Estimates for ideal, clean interfaces

Formula  Theory  Remark  Interface separation energy [J m⁻²]
Pm-3m Sc₃InN(110)/Pm-3m CuAu₃(110) junction  ML-r2SCAN+rVV10  -  3.2
Pm-3n trichromium silicide (100)/Pnma thorium disulfide (100) junction  ML-r2SCAN+rVV10  this method failed a lab check: work of separation  2.3